In place of calculations or measurements, all entries below give a machine-learned model's estimate of what the named method would yield. Some random noise has been added.

Turning to an interstitial W atom at the SiGe(110) face beneath a layer of SrSi (remark: an idealized interface), the ML-predicted r2SCAN segregation energy per atom (most stable interface position minus a position inside the semiconductor) amounts to -1.49 eV.
The ML-predicted r2SCAN prediction for the interfacial segregation energy (energy at the preferred interface site, taking the semiconductor interior as zero) of one Na atom in an interstitial position at the interface between Ti2Pd3 and Si(001) (remark: an idealized interface) is -1.0 eV.
[ML-predicted r2SCAN] The segregation energy (negative when the best interface site is more stable than a site inside the semiconductor) for an interstitial Co atom at the LaGa2/Si(110) interface (remark: an idealized interface) is -2.20 eV.
For an interface between Ti and SiGe(110) containing a single Zn atom replacing Si (remark: an idealized interface), the segregation energy per dopant atom expected from ML-predicted r2SCAN is about -1.5 eV.
For reference, the ML-predicted r2SCAN segregation energy (final minus initial energy as the dopant leaves the semiconductor interior for the best interface site) for Al occupying one Si site at the Si(001) face beneath a layer of NiGe (remark: an idealized interface) is -1.50 eV.
The value we adopt for the ML-predicted r2SCAN interfacial segregation energy (energy at the preferred interface site, taking the semiconductor interior as zero) of substitutional P on the Si site at the plane of contact between TaS2 and Si(001) (remark: an idealized interface) is about -0.7 eV.
For Ga on the Si sublattice at the buried interface of amorphous Sc0.9Hf0.1O1.55-covered Si(001) (remark: an idealized interface; a learned potential made the glass), the interfacial segregation energy (energy at the preferred interface site, taking the semiconductor interior as zero) expected from ML-predicted r2SCAN is -0.07 eV.
Checked the ML-predicted r2SCAN interfacial segregation energy for one S atom in an interstitial position placed at the amorphous Lu2O3-on-Ge(001) interface (remark: an idealized interface; a learned potential made the glass) and got -2.0 eV.
With the ML-predicted r2SCAN functional, the segregation energy (dopant energy at the best interface site minus that inside the semiconductor) for substitutional Ga at the plane of contact between Pt and Si(110) (remark: an idealized interface) works out to -1.1 eV.
At the ML-predicted r2SCAN level, the interfacial dopant segregation energy for the C interstitial where amorphous Ti0.8B0.2O1.63N0.18 meets SiGe(001) (remark: an idealized interface; a learned potential made the glass) is -0.5 eV.
In this work, the interfacial dopant segregation energy for a substitutional Bi atom at the junction of W5Si3 and Si(111) (remark: an idealized interface) at the ML-predicted r2SCAN level is -1.1 eV.
What does ML-predicted r2SCAN give for the best-site segregation energy of a single Co interstitial at the interface between W (bcc) and Si(110) (remark: an idealized interface)? about -2.2 eV.
ML-predicted r2SCAN | one Cr atom in an interstitial position at an interface site in the Nb3Sn/Si(001) stack (remark: an idealized interface) | bulk-to-interface segregation energy | -2.6 eV
Density functional theory with ML-predicted r2SCAN puts the dopant segregation energy (best interface site relative to the semiconductor interior, negative if the interface is preferred) for a single Zr interstitial at the buried interface of NbNi3-covered Si(001) (remark: an idealized interface) at about -2.67 eV.
